Approximate values from a learned model for known or invented materials (not calculations):

Compound	Space group	System	Theory	Isotopically pure κph [W/mK]
CrGaSbO₆	P4₂nm	at 300 kelvin	ML-r2SCAN+U	15.1
KCrPO₄F	Pna2₁	at 300 kelvin	ML-r2SCAN+U	1.99